Machine-learning estimates, not calculations

Crystal & Method & Remark & Work of separation [J/m²] \\
\hline
film of Ag(100) on AlSb(110) & estimated r2SCAN+rVV10 & this method failed a lab check: work of separation & 1.22 \\
film of PrMg(110) on YGe(111) & estimated r2SCAN+rVV10 & - & 1.74 \\
film of PtCoO2(11-20) on ScAlN2(100) [wurtzite (11-20)] & estimated r2SCAN+rVV10 & this method failed a lab check: work of separation & 2.13 \\
Ni(111) on BaWO4(001) (scheelite structure) & estimated r2SCAN+rVV10 & this method failed a lab check: a work of adhesion's change between two substrates & 0.74 \\
I41/a SrMoO4(001) on I41/a AgTcO4(001) & estimated r2SCAN+rVV10 & - & 0.96 \\
film of Nb2Se3(10-1) on NdPdBi(110) & estimated r2SCAN+rVV10 & this method failed a lab check: work of separation & 1.02 \\
film of CoAl(110) on Ac(111) & estimated r2SCAN+rVV10 & - & 2.66 \\
film of TiIr3(100) on Al(111) & estimated r2SCAN+rVV10 & - & 5.64 \\
R3m InSe(0001) on P63mc BeO(0001)A & estimated r2SCAN+rVV10 & - & 0.29 \\
film of MgWO4(010) on CuGaSe2(101) & estimated r2SCAN+rVV10 & - & 0.39 \\
film of WSi2(001) on Ni2In3(10-10) & estimated r2SCAN+rVV10 & - & 2.83 \\
film of ZnSe(111)A on Li3Sb(111) & estimated r2SCAN+rVV10 & - & 0.94 \\
film of Pd3P2S8(0001) on Sm2O2S(0001) & estimated r2SCAN+rVV10 & - & 0.26 \\
TiAl(101) on a WO3(010) (monoclinic tungsten trioxide type) substrate & estimated r2SCAN+rVV10 & this method failed a lab check: a work of adhesion's change between two substrates & 2.69 \\
film of Re(0001) on LaS(100) & estimated r2SCAN+rVV10 & - & 2.03 \\
film of Mo3Si(111) on K2S(111) & estimated r2SCAN+rVV10 & this method failed a lab check: work of separation & 0.95 \\
film of Cu3TaS4(100) on LiF(100) & estimated r2SCAN+rVV10 & - & 0.44 \\
film of Fe(111) on Mg(10-11) & estimated r2SCAN+rVV10 & - & 2.51 \\
film of ScAlCO(10-11) on SnO2(110) & estimated r2SCAN+rVV10 & - & 2.43 \\
R-3m Ba3V2O8(01-12) on P-4m2 AlGaAs2(112) [zincblende (110)] & estimated r2SCAN+rVV10 & - & 1.09 \\
film of Er(10-10) on Al4CO4(010) & estimated r2SCAN+rVV10 & this method failed a lab check: work of separation & 2.05 \\
film of YSi(001) on LaMg3(100) & estimated r2SCAN+rVV10 & - & 1.88 \\
I-42d ZnSiAs2(110) on I-42m Cu2ZnGeSe4(101) & estimated r2SCAN+rVV10 & - & 0.92 \\
P63/mmc AuSn(10-10) on C2/c CaAl4O7(100) & estimated r2SCAN+rVV10 & this method failed a lab check: work of separation & 0.66 \\